Machine-learning estimates, not calculations

| Crystal | Space group | System | Method | Remark | Result |
|---|---|---|---|---|---|
| CuAu-I ordered In0.5Ga0.5As | P-4m2 | defect pair of a Br dopant on an As site and a Mn dopant on an In site, alloy in an ordered configuration | ML-predicted HSE | - | binding energy (positive if they attract) (Br_As(+2) + Mn_In(-1) → Br_As–Mn_In(+1)) 0.84 eV |
| ZnO | - | Cu_Zn–Nb_Zn pair | ML-predicted HSE | shallow levels aren't counted | transition level above valence band (+1/0) 2.44 eV |
| bixbyite In2O3 | Ia-3 | C_O–Ta_In pair | ML-estimated HSE | - | binding energy (positive if they attract) (C_O(+2) + Ta_In(+2) + 2 e⁻ → C_O–Ta_In(+2)) 0.24 eV |
| HfZrO4 | Pc | Al on Zr's site next to Fe on Zr's site, an ordered alloy | ML-estimated HSE | shallow levels aren't counted | transition level above valence band (-2/-3) 3.37 eV |
| bixbyite Sc2O3 | - | Mn_Sc–Ta_Sc pair | ML-estimated HSE | shallow levels aren't counted | transition level below conduction band (+4/+3) 5.48 eV |
| hexagonal La2O3 | - | Mo_La–Na_La pair | ML-HSE | - | binding energy (positive if they attract) (Mo_La(-2) + Na_La(-2) → Mo_La–Na_La(-4)) -0.36 eV |
| AlN | - | Na_Al–O_N pair | ML-estimated HSE | - | binding energy (positive if they attract) (Fermi level at the conduction band's bottom) 1.3 eV |
| monoclinic HfO2 | P21/c | Mo on Hf's site next to interstitial Co | estimated HSE | shallow levels aren't counted | transition level above valence band (+4/+3) 1.91 eV |